Task: estimate the ML-r2SCAN result for tetragonal Ba2GdCu2RuO8 (P4/mbm) (remark: without LO-TO splitting).
Answer: highest phonon wavenumber at q = 0 (without LO–TO splitting) 685 1/cm

Task: estimate the ML-r²SCAN+U result for orthorhombic TlNb4V3O16 (Pmm2) (remark: without LO-TO splitting).
Answer: highest phonon wavenumber at q = 0 (without LO–TO splitting) 921 1/cm

Q: What does ML-r²SCAN+rVV10 give for RbBaSbSe4 (P21/m) (remark: without LO-TO splitting)?
A: The highest phonon wavenumber at q = 0 (without LO–TO splitting) is 272 1/cm.

Task: estimate the ML-r2SCAN result for triclinic La2MnCuTe2PO5 (P-1) (remark: without LO-TO splitting).
Answer: highest phonon wavenumber at q = 0 (without LO–TO splitting) 908 1/cm

Task: estimate the ML-r2SCAN result for monoclinic CuLi2MoS4 (P21) (remark: without LO-TO splitting).
Answer: highest phonon wavenumber at q = 0 (without LO–TO splitting) 463 1/cm

Q: What does ML-r²SCAN+rVV10 give for orthorhombic Ba5Bi2S2 (Cmc21) (remark: without LO-TO splitting)?
A: The highest phonon wavenumber at q = 0 (without LO–TO splitting) is 225 1/cm.

Q: What does ML-r2SCAN give for monoclinic Na2ZnIn2S5 (Cm) (remark: without LO-TO splitting)?
A: The highest phonon wavenumber at q = 0 (without LO–TO splitting) is 358 1/cm.

Task: estimate the ML-r²SCAN+U result for monoclinic Sr2IrTeO6 (P21/c) (remark: without LO-TO splitting).
Answer: highest phonon wavenumber at q = 0 (without LO–TO splitting) 683 1/cm

Q: What does ML-r2SCAN give for orthorhombic Fe3N (Pnma) (remark: without LO-TO splitting)?
A: The highest phonon wavenumber at q = 0 (without LO–TO splitting) is 614 1/cm.

Q: What does ML-r²SCAN+rVV10 give for monoclinic POF (P21) (remark: without LO-TO splitting)?
A: The highest phonon wavenumber at q = 0 (without LO–TO splitting) is 958 1/cm.

Task: estimate the ML-r²SCAN+U result for monoclinic NaZrF4 (P21/c) (remark: without LO-TO splitting).
Answer: highest phonon wavenumber at q = 0 (without LO–TO splitting) 554 1/cm

Q: What does ML-r2SCAN give for Ti3WN6 (Fdd2) (remark: without LO-TO splitting)?
A: The highest phonon wavenumber at q = 0 (without LO–TO splitting) is 847 1/cm.

Q: What does ML-r²SCAN0 give for cubic In3F5 (F-43m) (remark: without LO-TO splitting)?
A: The highest phonon wavenumber at q = 0 (without LO–TO splitting) is 460 1/cm.

Q: What does ML-r2SCAN give for Sr4GaTaS8 (Cmmm) (remark: without LO-TO splitting)?
A: The highest phonon wavenumber at q = 0 (without LO–TO splitting) is 422 1/cm.

Q: What does ML-r2SCAN give for monoclinic BaTaCu2As3 (C2) (remark: without LO-TO splitting)?
A: The highest phonon wavenumber at q = 0 (without LO–TO splitting) is 274 1/cm.

Q: What does ML-r2SCAN give for tetragonal HfTi2Ni4Sb4 (I-42m) (remark: without LO-TO splitting)?
A: The highest phonon wavenumber at q = 0 (without LO–TO splitting) is 271 1/cm.